Estimated by a model fitted to DFT

[ML-predicted HSE06] ordered Hf0.5Zr0.5O2 (No. 7), pair made of an iodine-for-oxygen substitution and interstitial oxygen, ordered alloy phase: binding energy (positive if they attract) (I_O(+3) + O_i(+2) → I_O–O_i(+5)) = 0.54 eV
[surrogate r2SCAN] HfO2 (No. 14), C_i diffusion, monoclinic, q = +2: migration barrier = 1.35 eV